Formula & Space group & Theory & Remark & Result \\
\hline
triclinic C$_{3}$H$_{4}$CsN$_{3}$OS$_{3}$ & P-1 & ML-r²SCAN+rVV10 & - & electron density-of-states effective mass 4.0 m₀ \\
monoclinic Au1 Cd4 K1 Mo1 Pt1 & P2 & ML-r²SCAN & - & wavelength at the reflectance minimum 550 nm \\
Fe4PdGa & P4/mmm & ML-r²SCAN & - & ε$_{2}$^inter(0.75 eV) 46.6 \\
Ti3Ga on CdS(000-1) & - & ML-r²SCAN with HSE06 band edges & this method failed a lab check & Schottky barrier height for holes 1.89 eV \\
Ta6W5Ir & C2/m & ML-r²SCAN & - & ε$_{2}$^inter(2 eV) 25.7 \\
MgZrSnO4 & P-1 & ML-r²SCAN + SOC & - & conduction-band spin splitting Δ$_{c}$ 0.0 meV \\
tetragonal In3 La12 Sc1 & P4/mmm & ML-r²SCAN & - & ε′(633 nm) -13.4 \\
orthorhombic palladium dioxide & Pnnm & ML-r²SCAN+rVV10 shifted to the HSE06 gap & - & estimated absorption edge offset above E$_{g}$ 0.269 eV \\